Estimated by a model fitted to DFT

P63/mmc Ti2AlN(0001) on P63/mcm Sc5Ge3(0001)
functional: estimated r²SCAN+rVV10
work of separation (WoS): 3.5 J m⁻²

Fm-3m ScB12(111) on Cmc21 Ge2ON2(010)
functional: estimated r²SCAN+rVV10
remark: this method failed a lab check: work of separation
work of separation (WoS): 3.5 J m⁻²

Pm-3n Nb₃Au(110) with a Pnma ZrPtGe(100) overlayer
functional: estimated r²SCAN+rVV10
work of separation (WoS): 4.4 J m⁻²

P-3m1 BaMg₂Bi₂(0001) with a Fm-3m lead fluoride (110) overlayer
functional: estimated r²SCAN+rVV10
work of separation (WoS): 0.9 J m⁻²